Estimated by a model fitted to DFT

surrogate HSE06 gives a nearest-neighbor pair of an extra, interstitial Co atom and substitutional Al on the Ge sublattice in α-Ge a binding energy for E_F pinned at the conduction band's bottom of 0.5 eV.
surrogate HSE06 gives substitutional Ga on the O site paired with one Ba atom in place of a host La atom at nearest-neighbour distance in rhombohedral perovskite LaAlO3 (remark: shallow levels aren't counted) a thermodynamic charge transition level (+2/0) from the valence band of 2.8 eV.
ML-HSE06 hybrid DFT predicts that a pair made of Ti at the In position and an interstitial vanadium atom in InP has an E_b (Fermi energy at mid-gap, isolated defects minus complex) of 0.09 eV.
ML-predicted HSE06 predicts that the nearest-neighbour pair of C at an interstitial site and P substituting for Cu in cuprite Cu2O has a binding energy (positive if they attract) (between neutral defects) of 2.43 eV.
ML-HSE06 gives Fe on Zr's site next to N on O's site in HfZrO4 in Pc (an ordered alloy) a binding energy of the complex formed via Fe_Zr(-1) + N_O(0) → Fe_Zr–N_O(-1) of 0.43 eV.
estimated HSE06 gives N on the C sublattice and the Se_Si substitutional defect on neighbouring sites in 4H-SiC (remark: shallow levels aren't counted) a ε(+3/+2) − E_V of 0.46 eV.
ML-HSE06 gives a complex of Se on the O sublattice and one C atom in an interstitial position at nearest-neighbour separation in monoclinic HfO2 a binding energy (attraction positive) for Se_O(+4) + C_i(+4) → Se_O–C_i(+8) of -2.41 eV.
estimated HSE06 gives the 1NN complex of Zr on the Al sublattice with the Zn-on-Al substitution in wurtzite AlN a binding energy for Zn_Al(-1) + Zr_Al(+1) → Zn_Al–Zr_Al(0) of 0.67 eV.
ML-predicted HSE06 gives substitutional C on the O site immediately neighbouring a single Fe atom replacing Ga in β-Ga2O3 (remark: shallow levels aren't counted) a transition level above valence band (-1/-2) of 4.17 eV.
ML-HSE06 predicts that migration of interstitial Sc in CaF2 in Fm-3m (fluorite-type, charge +3) has a migration barrier of 2.41 eV.
ML-estimated DFT-HSE06 gives a complex of vanadium in an interstitial position and a substitutional aluminum atom in Si-I (remark: shallow levels aren't counted) a (1+/0) defect level above the top of the valence band of 0.88 eV.
estimated HSE06 gives the Na_Si-V_Si pair in sinoite (Si2N2O) (remark: shallow levels aren't counted) an energy of the -2/-3 transition above the valence band top of 3.72 eV.
estimated r2SCAN gives interstitial Sb atoms [+5] in YF3 in Pnma (orthorhombic) a rate-limiting migration barrier of 2.37 eV.
ML-HSE06 gives Cd at a site normally held by Sn paired with a single Ag atom replacing Sn at nearest-neighbour distance in alpha-SnO in P4/nmm (remark: shallow levels aren't counted) a transition level above valence band (0/-1) of 0.21 eV.
ML-predicted HSE06 predicts that a complex of beryllium in place of one aluminum atom and substitutional carbon on the oxygen sublattice in α-Al2O3 has a binding energy for E_F pinned at the conduction band's bottom of -0.69 eV.
surrogate HSE06 gives an interstitial Ni atom immediately neighbouring a single Zn atom replacing Cd in zinc-blende CdTe a complex binding energy, Zn_Cd(0) + Ni_i(0) → Zn_Cd–Ni_i(0) of 0.14 eV.
ML-estimated r2SCAN predicts that As_O–V_O pair in charge state +1 in hafnon, HfSiO4 has a rate-limiting migration barrier of 2.8 eV.
surrogate HSE06 gives the first-neighbour pair formed by the V_W defect and Hf occupying one W site in 2H-WSe2 in P63/mmc a binding energy associated with Hf_W(0) + v_W(0) → Hf_W–v_W(0) of 1.15 eV.
ML-predicted r2SCAN predicts that vacancy-mediated Y_Mo (V_Mo partner) in Mo in Im-3m (bcc) has a rate-limiting migration barrier of 1.68 eV.
ML-estimated HSE06 predicts that the Ta-on-Zn substitution paired with B on the Zn sublattice at nearest-neighbour distance in wurtzite ZnO (remark: shallow levels aren't counted) has a +4/+3 thermodynamic level (from VBM) of 1.44 eV.
ML-predicted DFT-HSE06 gives a complex of the vanadium interstitial and a chlorine dopant on a nitrogen site in c-BN a binding energy (positive if they attract) (Cl_N(+2) + vanadium_i(0) → Cl_N–vanadium_i(+2)) of 0.77 eV.
ML-r2SCAN gives Al_Si–V_Si pair in NiSi2 (fluorite-type) a hopping barrier for long-range diffusion of 1.74 eV.
surrogate HSE06 gives a nearest-neighbor pair of Si substituting for N and B on the Ga site in wurtzite GaN a complex binding energy, B_Ga(0) + Si_N(+1) → B_Ga–Si_N(+1) of 1.4 eV.
ML-HSE06 gives one N atom in place of a host O atom immediately neighbouring Te on the O sublattice in monoclinic ZrO2 (remark: shallow levels aren't counted) a transition level above valence band (+5/+3) of 1.22 eV.